The (11-20) face of ordered MgTe0.5S0.5 [R3m] was studied in ML-DFT-r2SCAN, where its ionization potential (IP) equals 5.77 eV.

Within ML-r²SCAN+rVV10 with HSE06 band edges, cubic LaMg(110)/rhombohedral BiFeO3(11-20) (remark: this method failed a lab check) is found to have an n-type SBH of 0.79 eV.

bilayer SnI2 was studied in ML-r²SCAN+rVV10 (remark: this method failed a lab check), where its work of adhesion equals 0.186 J/m2.

Within ML-DFT-PBEsol, the (111) face of Cu2MgNi [P4/mmm] is found to have a WF of 4.44 eV.

Within ML-DD-RSH-CAM with spin-orbit coupling, O20S3Te6 [Pmn21] is found to have a predicted VBM–CBM gap of 5.67 eV.

Within ML-DFT-r2SCAN, a neutral N vacancy in Rb2N [P-31m] (N-rich) is found to have a ΔE_f of 1.19 eV.

Within ML-DFT-r2SCAN, Bi-doped hcp-Co at 500 K is found to have a ΔG_seg (bulk → GB) of -0.96 eV.

bilayer V2CuSe4 was studied in ML-r²SCAN+rVV10 (remark: this method failed a lab check), where its work of adhesion equals 0.405 J/m2.

Within ML-DFT-r2SCAN, Bi2ClLa7O10 [Cmmm] is found to have a shear modulus of 28.2 GPa.

Within ML-DFT-r2SCAN, a crystalline V3Zr gate on HfO2 (remark: a learned potential made the glass) is found to have a work of adhesion W_ad for rigid separation of 3.92 J/m2.

CuPr4Se3 [I4/mmm] was studied in ML-DFT-r2SCAN (remark: 4f levels left out), where its predicted VBM–CBM gap equals 0.00 eV.

Within ML-r²SCAN+rVV10, As2GeSr2 [P21/c] is found to have a hole mass of 0.75 m_0.

Within ML-DFT-HSE06, the point defect S_O in C2Cs2O4 [P21/c] (remark: further charges may be stable) is found to have a transition level ε(0/1+) measured from the VBM of 1.12 eV.

ZnS(001) covered by Ti3Rh5 was studied in ML-DFT-r2SCAN, where its interface energy per unit area equals 0.88 J/m2.

Within ML-DD-RSH-CAM, the point defect Rb_i in DyRbSe2 [R-3m] (remark: further charges may be stable; 4f levels left out) is found to have a transition level ε(0/1+) measured from the VBM of 3.34 eV.

Within ML-DFT-r2SCAN, As3Ba4 [I-43d] is found to have a plasma energy of 1.54 eV.

Within ML-DFT-r2SCAN, the (10-10) face of CuFeSe2 [P321] is found to have a surface energy per unit area of 0.34 J/m2.

Within ML-r²SCAN+rVV10 with HSE06 band edges, monolayer HfSe2 on TiN(100) (remark: this method failed a lab check) is found to have an n-type SBH of 0.14 eV.

LaMnO6Sb [P312] was studied in ML-DFT-r2SCAN, where its predicted VBM–CBM gap equals 2.94 eV.

the orthorhombic Ag3PS4(100)/tetragonal Ca2ZnN2(001) interface was studied in ML-r²SCAN+rVV10 with HSE06 band edges, where its valence band offset E_v(Ag3PS4) − E_v(Ca2ZnN2) equals -1.45 eV.

Within ML-DFT-HSE06, YGe7O15F [P1] is found to have a predicted VBM–CBM gap of 5.07 eV.

Within ML-r²SCAN+rVV10, Ir(111) on a SiC(110) (zinc blende structure) substrate (remark: this method failed a lab check) is found to have an interfacial work of separation of 4.02 J/m2.

hexagonal Ru7B3(0001) deposited on hexagonal MoTe2(0001) was studied in ML-r²SCAN+rVV10 (remark: this method failed a lab check), where its interfacial work of separation equals 1.76 J/m2.

AsLi2Mo2N4Pt [R3m] was studied in ML-r²SCAN+rVV10, where its ΔH_f equals -0.59 eV atom⁻¹.

Ca2Mg3P6SrZn3 [Cmc21] (at 300 K) was studied in ML-DFT-r2SCAN, where its isotope-pure lattice thermal conductivity (LTC) equals 2.78 W/(m K).

Within ML-HSE06 + SOC, GaAs0.6875Sb0.3125/In0.0625Ga0.9375As on GaAs(001) (remark: this method failed a lab check) is found to have a valence band offset E_v(GaAs0.6875Sb0.3125) − E_v(In0.0625Ga0.9375As) of 0.45 eV.

Within ML-DFT-r2SCAN, amorphous B67N15H11Si7 at 1.953 g/cm³ (remark: a learned potential made the glass) is found to have a static dielectric constant ε_0 of 10.3.

GaIrAl [P-62m] was studied in ML-DFT-r2SCAN, where its predicted VBM–CBM gap equals 0.00 eV.

ZrSe2 monolayer supported on Tl(0001) was studied in ML-r²SCAN+rVV10, where its work of adhesion W_adh for rigid separation equals 0.62 J/m2.

Ba5Cu4In4S2Se11 [P21] was studied in ML-DFT-r2SCAN, where its electron effective mass m* equals 0.241 m_0.

Within ML-DFT-r2SCAN, the (0001) surface of Zr6C2N [P-31m] is found to have a surface energy per unit area of 1.82 J/m2.

Within ML-DFT-r2SCAN, a crystalline Hf gate on HfSiO4 (remark: a learned potential made the glass) is found to have a work of adhesion W_ad for rigid separation of 3.13 J/m2.